Machine-learning estimates, not calculations

We ran ML-estimated r2SCAN+rVV10 on PrOI (001)/Bi2In4S9 (100) and found that its work of separation is 0.22 J/m^2.
We ran ML-estimated r2SCAN+rVV10 on Ta2N (0001)/ZnSiO3 (100) (remark: this method failed a lab check: work of separation) and found that its work of separation is 2.72 J/m^2.
When CaAg (001)/BP (111)B is calculated with ML-estimated r2SCAN+rVV10 (remark: this method failed a lab check: work of separation), the work of separation is 2.22 J/m^2.
When MgAg (100)/WB (001) is calculated with ML-estimated r2SCAN+rVV10, the work of separation is 2.5 J/m^2.
We ran ML-estimated r2SCAN+rVV10 on Pd (100)/PrOBr (001) (remark: this method failed a lab check: work of separation) and found that its work of separation is 0.71 J/m^2.
We ran ML-estimated r2SCAN+rVV10 on I4/mmm TaNi2(001) on Fm-3m Ir(111) and found that its work of separation is 4.83 J/m^2.
When Pb (111)/LiO (10-10) is calculated with ML-estimated r2SCAN+rVV10 (remark: this method failed a lab check: work of separation), the work of separation is 0.43 J/m^2.
When Pnma YCuS2(001) on R-3m YOF(0001) is calculated with ML-estimated r2SCAN+rVV10, the work of separation is 0.33 J/m^2.
We ran ML-estimated r2SCAN+rVV10 on W5Si3 (110)/SiO2 (100) (P41212) (remark: this method failed a lab check: work of separation) and found that its work of separation is 2.48 J/m^2.
When IrSi (101)/GaAs (110) is calculated with ML-estimated r2SCAN+rVV10 (remark: this method failed a lab check: work of separation), the work of separation is 1.72 J/m^2.
We ran ML-estimated r2SCAN+rVV10 on LiPb (10-11)/CuSe2 (101) and found that its work of separation is 1.5 J/m^2.
When the rock salt-structured HfC (110)/Ir (111) interface is calculated with ML-estimated r2SCAN+rVV10 (remark: this method has passed no lab check, and failed one on pairs that react), the work of separation is 4.98 J/m^2.
When Ni (111)/Gd2BiO2 (103) is calculated with ML-estimated r2SCAN+rVV10, the work of separation is 2.07 J/m^2.
When Fm-3m Ag(100) on P-3m1 SrMg2As2(0001) is calculated with ML-estimated r2SCAN+rVV10 (remark: this method failed a lab check: work of separation), the work of separation is 1.16 J/m^2.
When Th3N4 (0001)/YCuO2 (10-10) is calculated with ML-estimated r2SCAN+rVV10, the work of separation is 1.56 J/m^2.
We ran ML-estimated r2SCAN+rVV10 on Ru(0001) on Co-ended CoSi(111) (FeSi structure) (remark: this method has passed no lab check, and failed one on pairs that react) and found that its work of separation is 4.25 J/m^2.